# ML estimates for possibly hypothetical materials (not first-principles results)

compound  space group  theory  predicted bandgap [eV]
Ag2PbTeBr8  P2/m  ML-r²SCAN+rVV10  0.78